# Machine-learning estimates for materials that may not exist

We ran ML-r²SCAN with HSE06 band edges on a selenium vacancy in rhombohedral Cd1 S1 Se1 Zn1 (No. 160) (under the most favorable growth conditions for the defect) (remark: further charges may be stable) and found that its formation energy E_f of the defect with charge 0 for a Fermi level at the top of the valence band is 1.12 eV. We ran ML-r²SCAN with HSE06 band edges on a platinum vacancy in monoclinic Ba4 O12 Pt1 Zr3 (No. 9) (under the most favorable growth conditions for the defect) (remark: further charges may be stable) and found that its formation energy E_f of the defect with charge 0 for a Fermi level at the top of the valence band is 5.11 eV. We ran ML-r²SCAN with HSE06 band edges on a silicon-on-gallium substitution in rhombohedral ordered Ga0.5Al0.5As (No. 160) (under the most favorable growth conditions for the defect) (remark: further charges may be stable) and found that its formation energy E_f of the defect with charge 0 for a Fermi level at the top of the valence band is 1.19 eV. When N on O's site in Mg2V2O7 (P-1) (in the growth that favours it most) is calculated with ML-r²SCAN with HSE06 band edges (remark: further charges may be stable), the formation energy E_f of the defect with charge 0 for a Fermi level at the top of the valence band is 4.01 eV.